{"formula": "Tc2PdPt8", "sg": "#12", "case": "(10-1) surface", "xc": "ML-r2SCAN", "γ_surf [J/m²]": 2.14}
{"formula": "aluminum containing dissolved chlorine at 600 kelvin", "xc": "ML-r2SCAN", "GB segregation free energy [eV]": -1.41}
{"formula": "amorphous As69Zn23Ti8 oxide", "xc": "ML-r2SCAN+rVV10", "remark": "a learned potential made the glass", "elastic modulus [GPa]": 54}
{"formula": "La4Mg3Zn", "sg": "#123", "xc": "ML-r2SCAN", "B0 [GPa]": 36.4}